Cu2GeO3 in Cmc21 by ML-DFT-HSE06 → electronic permittivity 4.19